Estimates for ideal, clean interfaces

- I4<sub>1</sub>/amd tin(101)/I4/mcm cesium azide (110) interface: estimated r2SCAN+rVV10 (remark: this method failed a lab check: work of separation) work of separation 0.1 J/m²